Estimated by a model fitted to DFT

Calculations on the Zn(0001)/Mo₂C(101) interface with surrogate r2SCAN+rVV10 yield an ideal work of separation of 2.91 J/m^2.
With surrogate r2SCAN+rVV10, we obtain for the Mo(110)/Mo₂C(111) interface an ideal work of separation of 4.81 J/m^2.